Surrogate-model predictions

formula	theory	remark	ideal work of separation (W_sep) [J m-2]
TiN(001) on a CaMoO4(001) substrate	ML-r²SCAN+rVV10	this method failed a lab check: a work of adhesion's change between two substrates	0.89
Al(001) on a VN(110) substrate	ML-r²SCAN+rVV10	this method has passed no lab check, and failed one on pairs that react	2.7